Machine-learning estimates, not calculations

Q: What does estimated r2SCAN+rVV10 give for P213 RuSi (110) on I4/mmm Na4OI2 (001)?
A: The work of separation W_sep is 0.4 J/m².

Q: What does estimated r2SCAN+rVV10 give for Cmcm ZrSi2 (010) on P42/mnm MgF2 (100) (remark: this method failed a lab check: work of separation)?
A: The work of separation W_sep is 0.71 J/m².

Task: estimate the estimated r2SCAN+rVV10 result for Ag (001) bonded to NbC (001) (remark: this method has passed no lab check, and failed one on pairs that react).
Answer: work of separation W_sep 1.66 J/m²

Q: What does estimated r2SCAN+rVV10 give for Pm-3m TmIn3 (110) on P63/mmc Zr (10-10)?
A: The work of separation W_sep is 2.72 J/m².

Q: What does estimated r2SCAN+rVV10 give for I4/mmm TiAl3 (101) on Cmce Ga (100)?
A: The work of separation W_sep is 2.71 J/m².

Task: estimate the estimated r2SCAN+rVV10 result for P63/mmc AuSn (0001) on Pnma BaCu2Se2 (101) (remark: this method failed a lab check: work of separation).
Answer: work of separation W_sep 1.29 J/m²

Q: What does estimated r2SCAN+rVV10 give for Fm-3m ErSb (100) on P-3m1 Sb2Te (0001)?
A: The work of separation W_sep is 0.53 J/m².

Task: estimate the estimated r2SCAN+rVV10 result for Pm-3m TbHg (110) on P63/mmc Ru (10-11).
Answer: work of separation W_sep 3.68 J/m²

Q: What does estimated r2SCAN+rVV10 give for R-3m AgScO2 (0001) on I41/a SrWO4 (101)?
A: The work of separation W_sep is 1.13 J/m².

Task: estimate the estimated r2SCAN+rVV10 result for Cmcm TaB (010) on I4/mmm RbAgO (110) (remark: this method failed a lab check: work of separation).
Answer: work of separation W_sep 2.42 J/m²

Q: What does estimated r2SCAN+rVV10 give for I41md NbAs (101) on P21/m V2O5 (001) (remark: this method failed a lab check: work of separation)?
A: The work of separation W_sep is 2.54 J/m².

Q: What does estimated r2SCAN+rVV10 give for Pmmn Cu3Al (021) on Pm-3m NbO (100)?
A: The work of separation W_sep is 3.24 J/m².

Q: What does estimated r2SCAN+rVV10 give for Fm-3m YB12(111) on P63/mmc Nb2GaC(0001)?
A: The work of separation W_sep is 7.99 J/m².

Q: What does estimated r2SCAN+rVV10 give for Pm-3m ThRh3 (100) on P21/c Co2Al9 (001)?
A: The work of separation W_sep is 5.99 J/m².

Task: estimate the estimated r2SCAN+rVV10 result for I-42m V3S (110) on F-43m AgI (110) (remark: this method failed a lab check: work of separation).
Answer: work of separation W_sep 1.1 J/m²

Q: What does estimated r2SCAN+rVV10 give for P4/mmm MnIr (110) on Fm-3m Pd (110)?
A: The work of separation W_sep is 4.5 J/m².

Q: What does estimated r2SCAN+rVV10 give for Cmcm TiSi2 (001) on P63/mmc Pt2Si3 (0001)?
A: The work of separation W_sep is 2.73 J/m².

Q: What does estimated r2SCAN+rVV10 give for P41212 TeO2 (100) on Fmmm Cs2P3 (100)?
A: The work of separation W_sep is 0.52 J/m².

Task: estimate the estimated r2SCAN+rVV10 result for Pm-3m VTc (110) on Pnma MoGe2 (001).
Answer: work of separation W_sep 4.08 J/m²

Q: What does estimated r2SCAN+rVV10 give for P63/mmc Os (0001) on P4/nmm AcOBr (001) (remark: this method failed a lab check: work of separation)?
A: The work of separation W_sep is 0.37 J/m².

Task: estimate the estimated r2SCAN+rVV10 result for P63/mmc C (0001) on Pbcn FeAl3Si2 (110).
Answer: work of separation W_sep 0.26 J/m²

Q: What does estimated r2SCAN+rVV10 give for Fm-3m Ir2P(110) on Cmcm BaPdS2(110) (remark: this method failed a lab check: work of separation)?
A: The work of separation W_sep is 1.27 J/m².

Task: estimate the estimated r2SCAN+rVV10 result for Fm-3m HfO2(111) on R-3m LiRhO2(10-14).
Answer: work of separation W_sep 1.53 J/m²

Q: What does estimated r2SCAN+rVV10 give for Fm-3m Ca(111) on Fd-3m NdMg2(111)?
A: The work of separation W_sep is 1.32 J/m².